Machine-learning estimates, not calculations

Compound, Space group, System, Functional, Remark, Result
monoclinic HfO₂, P2₁/c, Sr_Hf-Cu_Hf associate, ML-estimated HSE06 hybrid DFT, shallow levels aren't counted, transition level above valence band (-2/-3) 1.88 eV
wurtzite GaN, P63mc, vacancy of Ga next to interstitial Ni, ML-HSE06 hybrid DFT, shallow levels aren't counted, transition level above valence band (-1/-2) 2.66 eV
fluorite CaF₂, -, Vac_Ca-N_F associate, estimated HSE06 hybrid DFT, -, binding energy (positive if they attract) (N_F(-2) + v_Ca(-2) → N_F–v_Ca(-4)) -1.48 eV
HfZrO4, Pc, "Ca on Hf's site next to Fe on Zr's site, an ordered alloy", ML-predicted HSE06 hybrid DFT, shallow levels aren't counted, transition level below conduction band (-2/-3) 3.97 eV
β-Ga₂O₃, C2/m, Zr_Ga-Mo_Ga associate, ML-estimated HSE06 hybrid DFT, -, binding energy (positive if they attract) (Fermi level at the host's own trapped hole's level) -1.79 eV
α-quartz SiO₂, P3₂21, Cuᵢ-Vac_O associate, estimated HSE06 hybrid DFT, -, binding energy (positive if they attract) (v_O(0) + Cu_i(0) → v_O–Cu_i(0)) 1.78 eV
bixbyite In₂O₃, -, "Nᵢ migration, q=+1", estimated HSE06 hybrid DFT, -, migration barrier 1.97 eV
2H-MoS₂, -, Clᵢ-Ga_Mo associate, ML-predicted HSE06 hybrid DFT, shallow levels aren't counted, transition level above valence band (-1/-2) 0.87 eV
4H-SiC, P6₃mc, P_C-Fe_C associate, ML-predicted HSE06 hybrid DFT, shallow levels aren't counted, transition level above valence band (0/-1) 2.74 eV
zinc-blende GaP, F-43m, F on P's site next to Zn on Ga's site, ML-estimated HSE06 hybrid DFT, shallow levels aren't counted, transition level above valence band (+1/0) 1.43 eV
diamond-cubic Si, -, "Clᵢ migration, q=-1", surrogate r2SCAN meta-GGA, -, migration barrier 1.15 eV
m-ZrO₂, -, Crᵢ-Na_Zr associate, ML-HSE06 hybrid DFT, -, binding energy (positive if they attract) (Na_Zr(-3) + Cr_i(+1) → Na_Zr–Cr_i(-2)) 1.32 eV